Within ML-r2SCAN meta-GGA, a stack with a mixed oxide of scandium (75%) and europium (25%) between amorphous SiO2 and amorphous HfO2 (remark: a learned potential made the glass; this method failed a lab check; the HfO2 is largely crystalline) is found to have a Vt shift of -0.186 V.

the junction between ZnSSe (62.5% Se) and In0.0625Al0.9375As0.75P0.25 on a (001) MgS0.9375Te0.0625 substrate was studied in ML-HSE06 + SOC (remark: this method failed a lab check), where its ΔEc (In0.0625Al0.9375As0.75P0.25 relative to ZnS0.375Se0.625) equals 0.05 eV.

the junction between PbSnO3 and La0.5Y0.5ScO3 on a (001) NaTa0.5Sb0.5O3 substrate was studied in an ML model of a dielectric-dependent hybrid + SOC (remark: this method failed a lab check), where its ΔEc (La0.5Y0.5ScO3 relative to PbSnO3) equals 2.68 eV.

Within ML-r2SCAN+rVV10, amorphous iron-tin-tellurium-sulfur (16 at.% Fe, 12 at.% Sn, 50 at.% Te and 22 at.% S) (remark: a learned potential made the glass) is found to have a gravimetric density of 5.23 g/cc.